Machine-learning estimates, not calculations

Calculations on the Li-on-Ga substitution immediately neighbouring Cl substituting for N in wurtzite GaN with estimated HSE06 yield a binding energy for all-neutral constituents of 7.26 eV.

With estimated HSE06, we obtain for the Sb_Zr-O_i pair in HfZrO4 in Pc (an ordered alloy) a binding energy (positive if they attract) (Sb_Zr(+1) + O_i(-2) → Sb_Zr–O_i(-1)) of 0.51 eV.